monolayer ZrS3 on WSi2(110); ML-r2SCAN+rVV10 with HSE06 band edges (remark: this method failed a lab check); electron barrier 0.1 eV
monolayer Bi2Te3 on Pd(100); ML-r2SCAN+rVV10 with HSE06 band edges (remark: this method failed a lab check); electron barrier -0.4 eV